- Cd3Zr deposited on a-HfO2: ML-r2SCAN (remark: a learned potential made the glass; this method failed a lab check) effective work function 3.59 eV
- crystalline Ti3Ir on amorphous Al2O3 with 7 O/nm² between them: ML-r2SCAN (remark: a learned potential made the glass) unrelaxed work of separation 2.93 J/m²
- Ca3Y3Si12NiPt (space group P4mm): ML-r2SCAN plasma frequency 3.81 eV
- Sr2Sb2O7 weberite: an ML model of a calculation of effective masses (r2SCAN on HSE06's structure, without spin-orbit coupling) mean hole mass 2.17 mₑ
- InP/Mg0.3125Hg0.6875S interface on a (001) CdS substrate: ML-HSE06 with spin–orbit coupling (remark: this method failed a lab check) hole barrier from the first layer into the second 0.52 eV
- film of CrB on CdZnTe2(001): ML-r2SCAN interface energy 2.25 J/m²
- CoAl(110) on GaN(10−10) (wurtzite structure): ML-r2SCAN+rVV10 with HSE06 band edges electron barrier 1.34 eV
- Sr4PtO6 (11-20) surface (space group R-3c): ML-RPBE adsorption energy of OH by RPBE 0.60 eV
- Dy(10-11) (P6_3/mmc) deposited on PbZrO3(001) (Pbam): ML-r2SCAN+rVV10 with HSE06 band edges (remark: this method failed a lab check; 4f levels left out) electron barrier 0.11 eV
- Li2S(110) (Fm-3m) on a ZnSnF6(01-12) (R-3) substrate: ML-r2SCAN+rVV10 with HSE06 band edges valence offset (film less substrate) 4.60 eV
- N98W2 glass (mass density 3.262 g cm⁻³): ML-r2SCAN+rVV10 (remark: a learned potential made the glass) formation energy 0.16 eV/atom
- VFe6Sn (space group P4/mmm), (100) surface: ML-r2SCAN work function 4.56 eV
- film of PtCoO2 on Si(100), with interfacial B: ML-r2SCAN with HSE06 band edges (remark: this method failed a lab check) electron barrier 0.50 eV
- Rh3Si deposited on a-SiO2: ML-r2SCAN (remark: a learned potential made the glass) unrelaxed work of separation 0.51 J/m²
- CuMgTa2O7 (space group C2/c): ML-r2SCAN estimated band gap 1.32 eV
- ZnMn2SnO6 (space group R3): ML-HSE06 estimated band gap 1.52 eV
- Pb2ScIrO6 (space group Fm-3m): ML-r2SCAN plasma frequency 2.06 eV
- YTaO4 (space group C222), antisite Ta on the Y sublattice (Ta_Y): ML-DD-RSH-CAM (remark: further charges may be stable) transition level above valence band (+1/0) 5.66 eV
- PdPt7Pb2Bi2 (space group I4/mmm): ML-HSE06 estimated band gap 0.00 eV
- MgMn2CdS4O16 (space group I-4m2), at a temperature of 300 K: ML-r2SCAN+U isotopically pure lattice thermal conductivity 1.32 W/(m K)
- SrBPO5 (space group P3_121): ML-r2SCAN hole mass 1.98 m_e
- CaCu4Au8 (space group I4/mmm), neutral Cu-site vacancy (V_Cu), Cu-rich chemical potentials: ML-r2SCAN formation energy 0.60 eV
- C8H6BTe2N (space group Pnnm): ML-r2SCAN+rVV10 electron effective mass 1.63 m_e
- TaNb (102) surface (space group P4_2/mmc): ML-r2SCAN surface energy 2.50 J/m2
- a-Mg0.7Al0.3O1.15/Ge interface: ML-r2SCAN with hybrid band edges (remark: a learned potential made the glass; this method failed a lab check) electron barrier 2.49 eV
- Nb2NiHf3 (space group P6_3/mmc): ML-r2SCAN bulk modulus 144 GPa
- C14H11Cl2O (space group P2_1): ML-r2SCAN+rVV10 electron effective mass 6.4 m_e
- RbLiAs2O6 (space group Cc): ML-r2SCAN electronic permittivity 2.56
- film of ZrRu on CdS(10-10): ML-r2SCAN interface energy -0.04 J/m²
- CoTaN2 (space group R-3m), Ta_Co–Co_Ta double antisite, charge: 0: ML-r2SCAN energy to exchange two nearby atoms 1.69 eV
- InAl7Sn2 (space group Cmmm): ML-r2SCAN plasma frequency 7.60 eV
- AuAl2(111) contact to single-layer WSSe (Se side down): ML-r2SCAN+rVV10 unrelaxed work of separation 0.48 J/m²